{"formula": "RuLa₂Sr₄SbO₁₂", "sg": "C2/m, monoclinic", "case": "neutral La monovacancy, La-rich", "xc": "ML-r2SCAN", "energy of formation [eV]": 11.4}
{"formula": "SrMg2Mn6O24", "sg": "P-1", "xc": "ML-r2SCAN", "effective mass of electrons [m0]": 14}
{"formula": "Cd0.4375Mg0.5625S0.875Te0.125/In0.8125Ga0.1875As on GaSb(001)", "xc": "ML-HSE06 with spin–orbit coupling", "remark": "this method failed a lab check", "conduction-band offset (In₀.₈₁₂₅Ga₀.₁₈₇₅As minus Cd₀.₄₃₇₅Mg₀.₅₆₂₅S₀.₈₇₅Te₀.₁₂₅) [eV]": -0.9}
{"formula": "film of palladium monosilicide (101) (Pnma) on MgAs₄ (100) (P4₁2₁2)", "xc": "ML-r2SCAN+rVV10 with HSE06 band edges", "remark": "this method failed a lab check", "electron barrier height [eV]": 0.9}
{"formula": "Ca2RuAg4Ga3", "sg": "P-4m2", "xc": "ML-r2SCAN", "enthalpy of formation [eV per atom]": -0.2}
{"formula": "IrBiHf(011) slab", "sg": "Fmmm, orthorhombic", "xc": "ML-r2SCAN", "γ_surf [J m-2]": 0.9}
{"formula": "AgIr₂Mg₈", "sg": "C2/m, monoclinic", "xc": "ML-r2SCAN", "plasma energy ħω_p [eV]": 4.6}
{"formula": "copper (111) bonded to Sr-ended strontium zirconate (010)", "xc": "ML-r2SCAN+rVV10", "remark": "this method failed a lab check", "work of separation [J m-2]": 0.9}
{"formula": "CuYAsO(201) slab", "sg": "P4/nmm, tetragonal", "xc": "ML-r2SCAN", "γ_surf [J m-2]": 0.9}
{"formula": "Ir₃Ag", "sg": "Pm3̄m, cubic", "xc": "ML-r2SCAN", "rigidity modulus [GPa]": 126}
{"formula": "Ca14PaGaAs7Pt8", "sg": "Cmcm", "xc": "ML-r2SCAN", "estimated bandgap energy [eV]": 0.0}
{"formula": "VZn₂Sr(101̄10) slab", "sg": "R3̄m, rhombohedral", "xc": "ML-r2SCAN+rVV10", "γ_surf [J m-2]": 1.0}
{"formula": "BaGeS₂", "sg": "P2₁/c, monoclinic", "case": "at T = 300 K", "xc": "ML-r2SCAN+rVV10", "κ_lat without phonon-isotope scattering [W/(m K)]": 1.3}
{"formula": "amorphous Nb41Te59", "xc": "ML-r2SCAN+rVV10", "remark": "a learned potential made the glass", "ρ [g/cc]": 6.1}
{"formula": "Pd₂EuAs₂", "sg": "I4/mmm, tetragonal", "xc": "ML-r2SCAN", "enthalpy of formation [eV per atom]": -0.9}
{"formula": "RuNbO₅", "sg": "Imm2, orthorhombic", "xc": "ML-HSE06", "electronic dielectric constant": 7.8}
{"formula": "amorphous Ge2Ga2O7 on GaN", "xc": "ML-r2SCAN with hybrid band edges", "remark": "a learned potential made the glass; this method failed a lab check", "electron barrier height [eV]": 0.8}
{"formula": "SrZrO3", "sg": "Pnma", "case": "(112) surface", "xc": "ML-r2SCAN", "γ_surf [J m-2]": 1.4}
{"formula": "V₂PtMgO₈", "sg": "C2/m, monoclinic", "xc": "ML-r2SCAN", "static dielectric constant ε0": 9}
{"formula": "bilayer PrGeI", "xc": "ML-r2SCAN+rVV10", "remark": "this method failed a lab check", "work of separation [J m-2]": 0.25}
{"formula": "RbFeMoO5", "sg": "Pnma", "xc": "ML-r2SCANh", "enthalpy of formation [eV per atom]": -2.0}
{"formula": "MgNiB₂O₆", "sg": "R3̄, rhombohedral", "case": "F-for-O substitution", "xc": "ML-HSE06", "remark": "further charges may be stable", "charge-state transition level (0/-1) referenced to the VBM [eV]": 2.5}
{"formula": "PbZr0.5Hf0.5O3/PbSn0.5Ti0.5O3 on LaAlO3(001)", "xc": "an ML model of a dielectric-dependent hybrid with spin–orbit coupling", "remark": "this method failed a lab check", "valence-band offset (PbZr₀.₅Hf₀.₅O₃ minus PbSn₀.₅Ti₀.₅O₃) [eV]": 0.1}
{"formula": "åkermanite-type CoSr₂Si₂O₇", "case": "at T = 300 K", "xc": "ML-r2SCAN+U", "κ_lat without phonon-isotope scattering [W/(m K)]": 2.1}